# Neural-network predictions for possibly hypothetical materials (not calculations)

| Crystal | Symmetry | Functional | Estimated E_gap [eV] |
|---|---|---|---|
| Al3Ba7N2 | P2/m, no. 10 | ML-r²SCAN | 0.00 |
| Y2Mg7Zn14Ni10 | P1 | ML-r²SCAN | 0.00 |